ML-r²SCAN+rVV10 predicts that Na2CaPuSe4 in P21 has an estimated band gap of 0.5 eV.
ML-r²SCAN+rVV10 gives Nb(110)/ML PdSe2 a unrelaxed work of separation of 5.3 J/m².
an ML model of a dielectric-dependent hybrid with spin–orbit coupling gives the LaScxIn1−xO3 (x = 0.25)/BaZrO3 heterojunction, pseudomorphic on K0.5Ag0.5TaO3(001) (remark: this method failed a lab check) a hole barrier from the first layer into the second of 0.5 eV.
ML-r²SCAN predicts that the AlTaTiN(110) surface in Amm2 has a work function of 3.9 eV.